Crystal	Symmetry	Method	Electron DOS effective mass [m_0]
C14H10Fe2P2	P21/c	ML-r²SCAN+rVV10	5